Approximate values from a learned model for known or invented materials.

formula, method, remark, interface separation energy [J/m^2]
Fm-3m SrS(100) on P42/nmc HfO2(001), ML-r2SCAN+rVV10, this method failed a lab check, 0.65
Cmcm HfGe2(010) on C2/m CuAl(001), ML-r2SCAN+rVV10, this method failed a lab check, 2.79
"P6/mmm ScB2(10-11) on Fd-3m Si(110), fit 2", ML-r2SCAN+rVV10, this method failed a lab check, 2.70
film of chalcopyrite MgGeP2(001) on rhombohedral AgScO2(0001), ML-r2SCAN+rVV10, this method failed a lab check, 2.04
film of cuprite Cu2O(110) on orthorhombic Ag2SO4(011), ML-r2SCAN+rVV10, this method failed a lab check, 1.38
film of orthorhombic La3TaO7(110) on orthorhombic Si2N2O(110), ML-r2SCAN+rVV10, this method failed a lab check, 2.21
C2/m Ga4GeO8(001) on P21/c LaVO4(001), ML-r2SCAN+rVV10, this method failed a lab check, 1.36
film of monoclinic ZrTe3(10-1) on cubic YPd3(110), ML-r2SCAN+rVV10, this method failed a lab check, 1.99
film of orthorhombic Cu3Sn(100) on monoclinic As2Se3(010), ML-r2SCAN+rVV10, this method failed a lab check, 0.56
film of tetragonal ZnSnAs2(110) on cubic CdS(110), ML-r2SCAN+rVV10, this method failed a lab check, 1.36
film of body-centered tetragonal In(001) on layered antiperovskite Na4OI2(001), ML-r2SCAN+rVV10, this method failed a lab check, 0.29
P63/mmc NiAs(10-10) on Fm-3m Na2Se(111), ML-r2SCAN+rVV10, this method failed a lab check, 0.35
film of fcc Al(111) on orthorhombic Ca3GeO(011), ML-r2SCAN+rVV10, this method failed a lab check, 1.29
"film of tetragonal Ti2N(110) on cubic GaAs(100), lattice match 2", ML-r2SCAN+rVV10, this method failed a lab check, 3.53
film of tetragonal NbPd3(001) on hexagonal MoS2(0001), ML-r2SCAN+rVV10, this method failed a lab check, 1.69
film of cubic TiN(100) on rocksaline MgMoN2(0001), ML-r2SCAN+rVV10, this method failed a lab check, 1.52
R-3m BaGeF6(10-10) on Fm-3m MgO(100), ML-r2SCAN+rVV10, this method failed a lab check, 0.37
"Fd-3m Ti2C(110) on Fm-3m MgO(100), fit 2", ML-r2SCAN+rVV10, this method failed a lab check, 1.38
film of hexagonal C(0001) on rhombohedral PtTe(0001), ML-r2SCAN+rVV10, this method failed a lab check, 0.34
film of hexagonal Cr2AlC(0001) on orthorhombic MgB4(101), ML-r2SCAN+rVV10, this method failed a lab check, 3.69
film of bcc Li(110) on monoclinic TaON(100), ML-r2SCAN+rVV10, this method failed a lab check, 2.09
film of anti-ThCr2Si2-type Gd2BiO2(001) on monoclinic Al2O3(100), ML-r2SCAN+rVV10, this method failed a lab check, 0.68
film of rhombohedral Y6WO12(01-12) on cubic AlP(100), ML-r2SCAN+rVV10, this method failed a lab check, 1.96
Fm-3m Tl2PtCl6(111) on Pnma Sr3GeO(010), ML-r2SCAN+rVV10, this method failed a lab check, 1.51
film of oP10-CrB4(101) on hexagonal WSe2(0001), ML-r2SCAN+rVV10, this method failed a lab check, 0.44
film of cubic PbS(100) on grossite CaAl4O7(100), ML-r2SCAN+rVV10, this method failed a lab check, 0.62
film of rhombohedral KLaTe2(10-14) on trigonal BaMg2Bi2(10-11), ML-r2SCAN+rVV10, this method failed a lab check, 0.65
P-6m2 TaN(10-10) on Pmn21 Cu2CdSiS4(010), ML-r2SCAN+rVV10, this method failed a lab check, 0.53
film of bcc Na(111) on orthorhombic Nb2C(201), ML-r2SCAN+rVV10, this method failed a lab check, 1.27
film of tetragonal InGaSb2(001) [zincblende (100)] on tetragonal InGaAs2(001) [zincblende (100)], ML-r2SCAN+rVV10, this method failed a lab check, 1.32
"film of monoclinic HfTe3(001) on cubic Rb2TeCl6(111), lattice match 2", ML-r2SCAN+rVV10, this method failed a lab check, 0.23
film of tetragonal HfSiS(001) on hexagonal CdS(11-20), ML-r2SCAN+rVV10, this method failed a lab check, 0.29